# Machine-learning estimates (not first-principles results)

copper containing dissolved thallium at 500 kelvin was studied in ML-DFT (r2SCAN), where its grain-boundary segregation free energy ΔG$_{seg}$ equals -0.75 eV.

aluminum containing dissolved molybdenum at 400 kelvin was studied in ML-DFT (r2SCAN), where its grain-boundary segregation free energy ΔG$_{seg}$ equals -0.36 eV.

copper containing dissolved germanium at 550 kelvin was studied in ML-DFT (r2SCAN), where its grain-boundary segregation free energy ΔG$_{seg}$ equals -0.39 eV.

silver containing dissolved manganese at 400 kelvin was studied in ML-DFT (r2SCAN), where its grain-boundary segregation free energy ΔG$_{seg}$ equals -0.02 eV.

copper containing dissolved nitrogen at 800 kelvin was studied in ML-DFT (r2SCAN), where its grain-boundary segregation free energy ΔG$_{seg}$ equals -0.57 eV.

titanium containing dissolved indium at 650 kelvin was studied in ML-DFT (r2SCAN), where its grain-boundary segregation free energy ΔG$_{seg}$ equals -0.23 eV.

Within ML-DFT (r2SCAN), rhodium containing dissolved beryllium at 400 kelvin is found to have a grain-boundary segregation free energy ΔG$_{seg}$ of -0.59 eV.

Within ML-DFT (r2SCAN), iridium containing dissolved antimony at 450 kelvin is found to have a grain-boundary segregation free energy ΔG$_{seg}$ of -1.08 eV.

iridium containing dissolved ruthenium at 450 kelvin was studied in ML-DFT (r2SCAN), where its grain-boundary segregation free energy ΔG$_{seg}$ equals -0.09 eV.

titanium containing dissolved indium at 450 kelvin was studied in ML-DFT (r2SCAN), where its grain-boundary segregation free energy ΔG$_{seg}$ equals -0.24 eV.

Within ML-DFT (r2SCAN), P in Cu at 700 K is found to have a grain-boundary segregation free energy ΔG$_{seg}$ of -0.85 eV.

Within ML-DFT (r2SCAN), iridium containing dissolved strontium at 650 kelvin is found to have a grain-boundary segregation free energy ΔG$_{seg}$ of -2.28 eV.

cobalt containing dissolved zirconium at 550 kelvin was studied in ML-DFT (r2SCAN), where its grain-boundary segregation free energy ΔG$_{seg}$ equals -1.00 eV.

Within ML-DFT (r2SCAN), molybdenum containing dissolved aluminum at 700 kelvin is found to have a grain-boundary segregation free energy ΔG$_{seg}$ of -0.23 eV.

copper containing dissolved bromine at 550 kelvin was studied in ML-DFT (r2SCAN), where its grain-boundary segregation free energy ΔG$_{seg}$ equals -1.14 eV.

P in Al at 900 K was studied in ML-DFT (r2SCAN), where its grain-boundary segregation free energy ΔG$_{seg}$ equals -0.56 eV.